# Values estimated by a neural network for materials that may not exist (not simulated directly)

the SrTiO3/GaN insulator-semiconductor interface was studied in ML-r2SCAN with hybrid band edges (remark: a learned potential made the glass; this method failed a lab check), where its electron barrier equals 1.69 eV.
Within ML-r2SCAN with hybrid band edges, the Hf0.8Ta0.2O2.1/Ge insulator-semiconductor interface (remark: a learned potential made the glass; this method failed a lab check) is found to have an electron barrier of 2.41 eV.
the Sc0.8Ho0.2O1.5/GaN insulator-semiconductor interface was studied in ML-r2SCAN with hybrid band edges (remark: a learned potential made the glass; this method failed a lab check; 4f levels left out), where its electron barrier equals 1.64 eV.
amorphous Y0.9Dy0.1O1.5 on monolayer MoTe2 was studied in ML-r2SCAN with hybrid band edges (remark: a learned potential made the glass; this method failed a lab check; 4f levels left out), where its electron barrier equals 2.79 eV.
Within ML-r2SCAN with hybrid band edges, a-Ca0.6Ba0.4O deposited on GaN (remark: a learned potential made the glass; this method failed a lab check) is found to have an electron barrier of 0.96 eV.
Within ML-r2SCAN with hybrid band edges, amorphous Al0.9Ge0.1O1.13N0.28 on GaN (remark: a learned potential made the glass; this method failed a lab check) is found to have an electron barrier of 1.96 eV.
Within ML-r2SCAN with hybrid band edges, the Ti0.8Zr0.2O2/ML MoS2 insulator-semiconductor interface (remark: a learned potential made the glass; this method failed a lab check) is found to have an electron barrier of 0.60 eV.
Within ML-r2SCAN with hybrid band edges, the Nb0.7Al0.3O2.2/ML MoTe2 insulator-semiconductor interface (remark: a learned potential made the glass; this method failed a lab check) is found to have an electron barrier of 0.05 eV.
Within ML-r2SCAN with hybrid band edges, the Zr0.6Mg0.4O1.6/GaN insulator-semiconductor interface (remark: a learned potential made the glass; this method failed a lab check) is found to have an electron barrier of 1.54 eV.
the Pr0.5Zr0.5O1.07N0.46/GaN insulator-semiconductor interface was studied in ML-r2SCAN with hybrid band edges (remark: a learned potential made the glass; this method failed a lab check; 4f levels left out), where its electron barrier equals 1.00 eV.
Within ML-r2SCAN with hybrid band edges, amorphous Sn0.8B0.2O1.38N0.35 on InGaAs2 (remark: a learned potential made the glass; this method failed a lab check) is found to have an electron barrier of 0.63 eV.
the Ta0.9Hf0.1O2.45/ML MoTe2 insulator-semiconductor interface was studied in ML-r2SCAN with hybrid band edges (remark: a learned potential made the glass; this method failed a lab check), where its electron barrier equals 0.53 eV.
the Ca0.6Al0.4O1.2/ML MoTe2 insulator-semiconductor interface was studied in ML-r2SCAN with hybrid band edges (remark: a learned potential made the glass; this method failed a lab check), where its electron barrier equals 2.77 eV.
Within ML-r2SCAN with hybrid band edges, amorphous Ga0.8Si0.2O1.6 on Ge (remark: a learned potential made the glass; this method failed a lab check) is found to have an electron barrier of 0.93 eV.
amorphous B0.6Hf0.4O1.7 on GaN was studied in ML-r2SCAN with hybrid band edges (remark: a learned potential made the glass; this method failed a lab check), where its electron barrier equals 3.12 eV.
the Zr0.8Mg0.2O1.1N0.47/Si insulator-semiconductor interface was studied in ML-r2SCAN with hybrid band edges (remark: a learned potential made the glass; this method failed a lab check), where its electron barrier equals 0.79 eV.